Surrogate-model predictions for possibly hypothetical materials (not first-principles results)

ML-r2SCANh run on Al8 O28 Ti5 Zr3 (P1) (remark: without LO-TO splitting) finished: maximum zone-center phonon frequency (no LO-TO splitting) = 864 cm-1
ML-r²SCAN run on Cu1 Ge2 In1 P4 (I-42m), (114) surface finished: γ_surf = 0.83 J/m²
ML-r2SCAN+rVV10 run on C18H14N4O3 (P-1) finished: E_form = -0.07 eV per atom
an ML model of a learned potential run on melt-quenched amorphous Se43S40Si11Ge6 finished: density = 2.86 g/cm3
ML-r2SCAN+rVV10 run on Al14 H13 N3 O3 (Cc) finished: CBM effective mass = 1.45 m0
ML-r²SCAN run on Cs2 P1 Se2 (Pmn21), (110) surface finished: γ_surf = 0.15 J/m²
ML-r2SCAN+rVV10 with HSE06 band edges run on SrGa4O7(100) (C2/c)/ZrS2(0001) (P-3m1) finished: VBO (SrGa4O7 relative to ZrS2) = -0.70 eV
an ML model of a learned potential run on melt-quenched amorphous Si0.62Al0.26Ta0.12O1.38N0.37 finished: density = 3.28 g/cm3
ML-r²SCAN run on a-Ta63Zr37 (remark: a learned potential made the glass; the modulus is about 15% above a fully relaxed glass's) finished: tensile modulus = 95 GPa
ML-r²SCAN run on melt-quenched amorphous Si0.77Sr0.23O0.94N0.55 (remark: a learned potential made the glass) finished: estimated band gap E_g including band-tail states = 3.36 eV
ML-r²SCAN run on Ag5 In3 (C2/c) finished: estimated electronic band gap = 0.00 eV
ML-r²SCAN run on Tl in Cu at 400 K finished: intergranular segregation free energy = -0.77 eV
ML-r²SCAN run on Ti/4H-SiC(0001) metal-semiconductor junction finished: interfacial energy per unit area (γ_int) = -1.55 J/m²
ML-r2SCAN with HSE06 band edges run on Mg2SiO4 (Imma), F on O's site, in the growth that favours it most (remark: further charges may be stable) finished: energy of defect formation with the Fermi level at the gap centre = 0.86 eV
ML-r²SCAN run on Mn1 Ni2 O8 Pt1 (P2/m), (111) surface finished: E_vac − E_F = 6.71 eV
ML-r2SCAN+rVV10 run on Ge2 Li2 Mo9 O24 Sc2 (P3m1) finished: estimated electronic band gap = 0.94 eV
ML-r²SCAN run on Co3 Fe12 Si2 Ta1 (I4/mmm) finished: shear modulus μ = 85 GPa
ML-r2SCAN+rVV10 with HSE06 band edges run on InSiTe3(0001) (P-31m) covered by Ga(001) (Cmce) (remark: this method failed a lab check) finished: φ_Bn = 0.05 eV
ML-r2SCAN+rVV10 run on Ag3AsS3(11-20) (R3c) with a Ni3C(01-12) (R-3c) overlayer (remark: this method failed a lab check) finished: work of separation per unit area = 2.46 J/m²
ML-r²SCAN run on Mg on amorphous SiO2 (remark: a learned potential made the glass; this method failed a lab check) finished: metal gate effective work function = 3.37 eV
ML-r2SCAN+rVV10 run on melt-quenched amorphous SiO2-WO3 (molar ratio 73:27) (remark: a learned potential made the glass) finished: energy of formation from the elements = -2.69 eV per atom
ML-r2SCAN+rVV10 run on melt-quenched amorphous Si0.53Zr0.47O1.45N0.36 (remark: a learned potential made the glass) finished: density = 3.93 g/cm3
ML-r2SCAN with HSE06 band edges run on HfGe/AlGaAs2(110) metal-semiconductor junction (remark: this method failed a lab check) finished: φ_Bn = 0.78 eV
ML-HSE run on Ba1 Cu2 Ge1 Se4 (P3121), Sb-on-Ge substitution (Sb_Ge) (remark: further charges may be stable) finished: trap level E_t − E_v (1+/0) = 0.93 eV
ML-r²SCAN run on Ca1 Cu9 Y2 (R-3m) finished: ħω_p = 4.06 eV
ML-r²SCAN run on a-Ni44Pt34Al22 (remark: a learned potential made the glass) finished: density = 12.45 g/cm3
ML-r2SCAN with HSE06's shift run on amorphous Ge63Ta37 oxide (remark: a learned potential made the glass; this method failed a lab check) finished: estimated Tauc gap energy E_T = 5.03 eV
ML-r2SCAN+rVV10 with HSE06 band edges run on RbPrSe2(10-14) (R-3m) covered by IrGe(011) (Pnma) (remark: this method failed a lab check; 4f levels left out) finished: φ_Bn = 0.99 eV
ML-r²SCAN run on F6 Mg2 Ni1 (P42/mnm) finished: E_form = -3.29 eV per atom
ML-r²SCAN run on Hf4 O26 Sr3 Ta6 (P-62m), (0001) surface finished: ionisation energy = 6.33 eV
ML-r²SCAN run on amorphous SiO2/HfO2 with an oxide layer of 50% Dy and 50% W (remark: a learned potential made the glass; this method failed a lab check; the HfO2 is largely crystalline) finished: shift in threshold voltage = -0.214 V
ML-r²SCAN run on V3Rh3Pd2 (Immm), (100) surface finished: γ_surf = 2.25 J/m²